Q: What does ML-r²SCAN+rVV10 with HSE06 band edges give for the point defect N_As in CsSn3As3 (No. 62) (growth conditions most conducive to defect formation) (remark: further charges may be stable)?
A: The formation energy E_f of the defect with charge -1 for a Fermi level at the top of the valence band is 3.00 eV.

Task: estimate the ML-r²SCAN with HSE06 band edges result for the point defect v_Ag in Ag2GaFeSe2S2 (No. 5) (growth conditions most conducive to defect formation) (remark: further charges may be stable).
Answer: formation energy E_f of the defect with charge -1 for a Fermi level at the top of the valence band 1.07 eV